Output of a DFT surrogate (not calculations)

At the ML-r²SCAN and r²SCAN+rVV10 level, Ba2BiScS5 (Cmc21) shows a maximum polar-mode LO frequency ω_LO of 365 cm^-1.

At the ML-r²SCAN+rVV10 and PBEsol+U level, AgMnInSe3 (Cc) shows a maximum polar-mode LO frequency ω_LO of 245 cm^-1.

According to ML-r2SCAN, BiTmO4 (Cmmm) has a maximum polar-mode LO frequency ω_LO of 679 cm^-1.

According to ML-r²SCAN+rVV10 and r²SCAN, Sr3HfAl2BrN5 (P21/c) has a maximum polar-mode LO frequency ω_LO of 821 cm^-1.

At the ML-r²SCAN+rVV10 and r²SCAN level, Ba3Te2Se (P-3m1) shows a maximum polar-mode LO frequency ω_LO of 157 cm^-1.

According to ML-r²SCAN+U+rVV10 and HSE06, Cs3Ca2Cl9 (Cmc21) has a maximum polar-mode LO frequency ω_LO of 342 cm^-1.

According to ML-r2SCAN, Ca2HfO4 (R-3c) has a maximum polar-mode LO frequency ω_LO of 684 cm^-1.

According to ML-r2SCAN, Sc2Bi3Sb5O20 (Pnna) has a maximum polar-mode LO frequency ω_LO of 819 cm^-1.

At the ML-r2SCAN level, SrCa2WN4 (Pbca) shows a maximum polar-mode LO frequency ω_LO of 924 cm^-1.

According to ML-r2SCAN, KTi2H2F11 (P-1) has a maximum polar-mode LO frequency ω_LO of 2938 cm^-1.

According to ML-r²SCAN+rVV10 and r²SCAN, TeGeCaS2 (C2/m) has a maximum polar-mode LO frequency ω_LO of 421 cm^-1.

According to ML-r2SCAN, TlTaW2Te6 (P-62m) has a maximum polar-mode LO frequency ω_LO of 234 cm^-1.